# Learned estimates of DFT results for known or invented materials (not calculations)

Formula	Symmetry	Method	States at Fermi level [per eV per atom]
rhombohedral Pd$_{10}$Ga$_4$Mg$_4$Y$_9$La$_2$	R$\bar{3}$m, No. 166	ML-r2SCAN	0.7
rhombohedral strontium manganese boride (Sr$_3$Mn$_7$B$_2$)	R$\bar{3}$m, No. 166	ML-r2SCAN	0.51
Ca2Ru4AlSn3	P-4m2	ML-r2SCAN	0.56
tetragonal NbTa$_2$Ir intermetallic	P4/mmm, No. 123	ML-r2SCAN	0.48